{"compound": "K(110)/α-cristobalite-structured SiO2(001)", "method": "ML-r²SCAN+rVV10 with HSE06 band edges", "φBn [eV]": 2.20}
{"compound": "W(110)/Ca-terminated CaTiO3(010)", "method": "ML-r²SCAN+rVV10 with HSE06 band edges", "φBn [eV]": 0.26}
{"compound": "Os(0001)/Ca-terminated CaZrO3(010)", "method": "ML-r²SCAN+rVV10 with HSE06 band edges", "φBn [eV]": 2.13}
{"compound": "Pt(111)/KTaO3(110)", "method": "ML-r²SCAN+rVV10 with HSE06 band edges", "φBn [eV]": 0.33}
{"compound": "CuZn(110) on Al-ended LiAlO2(101) (γ-LiAlO2 structure)", "method": "ML-r²SCAN+rVV10 with HSE06 band edges", "φBn [eV]": 3.12}
{"compound": "Cu3Au(111) on MgF2(110) (rutile structure)", "method": "ML-r²SCAN+rVV10 with HSE06 band edges", "φBn [eV]": 3.07}
{"compound": "Fe(110)/LiF(110)", "method": "ML-r²SCAN+rVV10 with HSE06 band edges", "φBn [eV]": 5.52}
{"compound": "Ir(001)/MgSiN2(010)", "method": "ML-r²SCAN+rVV10 with HSE06 band edges", "φBn [eV]": 3.26}